Calculated results with some random noise added

formula & space group & system & method & remark & result \\
\hline
monoclinic HfO2 & - & complex of S at a site normally held by O and one N atom in place of a host O atom at nearest-neighbour separation & approximate HSE06 & the host may rearrange around N_O–S_O(+3); a level of N_O–S_O may be missing & distance of the +3/+1 level below the conduction band 4.02 eV \\
β-Si3N4 & - & nearest-neighbor pair of an O_N substitution and B in place of one Si atom & approximate HSE06 & - & location of ε(0/-2) above the valence band edge 4.92 eV \\
SiGe, ordered as zinc blende (the real alloy is random) & - & extra, interstitial H atom beside a Sn atom occupying a Ge site & approximate HSE06 & Sn_Ge(0) can rearrange into a lower defect & binding energy (positive if they attract) (between neutral defects) 0.19 eV \\
bulk hexagonal BN & - & O_N substitution next to substitutional silicon on the boron sublattice & approximate HSE06 & - & binding energy (positive if they attract) (O_N(+1) + Si_B(+1) → O_N–Si_B(+2)) -0.67 eV \\
θ-Al2O3 & - & N on O's site next to a vacancy of Al & approximate HSE06 & N_O–v_Al can rearrange into a lower defect; the host may rearrange around v_Al(+1) & binding energy of the pair in charge state +3 6.81 eV \\
monoclinic Ga2O3 & - & C_O-N_O complex & approximate HSE06 & C_O–N_O(+4) may not be converged; the host may rearrange around C_O–N_O(+4) & transition level for +4/+3 relative to the VBM 0.34 eV \\
α-quartz SiO2 & - & Ge_Si substitution paired with a H_i interstitial & approximate HSE06 & - & location of ε(+1/-1) above the valence band edge 4.84 eV \\
MgO & Fm-3m & complex of Al replacing a Mg atom and a vacant O site & approximate HSE06 & - & binding energy at E_F = mid-gap -0.42 eV \\
silicon & - & B replacing a Si atom paired with a Si_i interstitial & approximate HSE06 & - & binding energy at E_F = mid-gap 1.32 eV \\
anatase TiO2 & - & +3 state of interstitially diffusing In & approximate r2SCAN & - & energy barrier for diffusion (excluding formation) (in all three dimensions) 0.78 eV \\
zircon-type HfSiO4 & - & N on the O site paired with Y replacing a Hf atom & approximate HSE06 & the host may rearrange around N_O–Y_Hf(+1) & energy gain upon N_O(+2) + Y_Hf(-1) → N_O–Y_Hf(+1) 0.82 eV \\
quartz-type GeO2 & - & nearest-neighbor pair of nitrogen replacing an oxygen atom and hafnium on the germanium site & approximate HSE06 & - & 0/-1 ionization level above the VBM 4.06 eV \\
Hf0.5Zr0.5O2 in hafnia's polar orthorhombic form, with Hf and Zr in alternate (001) planes & - & Mg_Hf substitutional defect next to Mg occupying one Hf site & approximate HSE06 & Mg_Hf–Mg_Hf(-4) can rearrange into a lower defect; Mg_Hf–Mg_Hf(-4) may not be converged & binding energy when E_F lies at mid-gap -0.73 eV \\
monoclinic ZrO2 & - & O monovacancy next to substitutional Ta on the Zr site & approximate HSE06 & - & defect-pair binding energy for Ta_Zr(0) + v_O(-1) + 2 e⁻ → Ta_Zr–v_O(-3) 0.65 eV \\
4H-SiC & P63mc & V_Si-O_i pair & approximate HSE06 & v_Si–O_i(-2) can rearrange into a lower defect; v_Si–O_i can rearrange into a lower defect & ε(-1/-2) − E_V 2.5 eV \\
rhombohedral LaAlO3 & - & Hf_int in the +4 charge state & approximate r2SCAN & In r2SCAN a form with the displaced host atom further from the guest, or the host further rearranged, lies up to 0.5 eV below the lowest compact form & activation energy for migration (in all three dimensions) 3.47 eV \\
zinc-blende GaAs & - & boron in place of one gallium atom next to an O_As substitution & approximate HSE06 & - & binding energy (positive if they attract) (Fermi level at the valence band's top) -0.03 eV \\
rutile SnO2 & P42/mnm & In_Sn-In_Sn complex & approximate HSE06 & - & binding energy (positive if they attract) (In_Sn(0) + In_Sn(0) → In_Sn–In_Sn(0)) 0.24 eV \\
zinc-blende ZnSe & - & nearest-neighbor pair of a Se vacancy and a N atom occupying a Se site & approximate HSE06 & - & complex binding energy, N_Se(-1) + v_Se(0) → N_Se–v_Se(-1) 0.04 eV \\
bixbyite In2O3 & Ia-3 & nearest-neighbour configuration of a single Si atom replacing In and N at a site normally held by O & approximate HSE06 & - & binding energy of the 0 complex 0.3 eV \\
bulk 2H-WSe2 & - & nearest-neighbor pair of a missing W atom and a vacant W site & approximate HSE06 & the host may rearrange around v_W–v_W(-1) & ε(-1/-2) referenced to the valence band edge 0.87 eV \\
InGaZnO4 & P2/m & vacant O site beside Hf at an In site, an ordered alloy & approximate HSE06 & - & transition level above valence band (+3/+1) 3.36 eV \\
wurtzite AlN & - & vacant N site beside a Ge_Al substitution & approximate HSE06 & a lower state of Ge_Al–v_N(-3) may be missing & reaction energy gain for Ge_Al(-1) + v_N(-2) → Ge_Al–v_N(-3) 3.47 eV \\
C & Fd-3m & tin atom occupying a carbon site next to substitutional tin on the carbon sublattice & approximate HSE06 & Sn_C–Sn_C(+2) may not be converged; Sn_C–Sn_C(+1) may not be converged & energy of the +2/+1 transition below the conduction band bottom 3.92 eV \\